Neural-network predictions for real and hypothetical materials.

compound & symmetry & functional & F_vib(600 K) [meV per atom] \\
\hline
Co2FeBe & Fm-3m & ML-r²SCAN & -66 \\